Calculated results with some random noise added

approximate HSE06 run on HfO2 in Pca21, Al on Hf's site next to a vacancy of O finished: Eb for Al_Hf′ + Va_O^{×} ⇌ (Al_Hf–Va_O)′ (energy cost of separating the pair) = 0.19 eV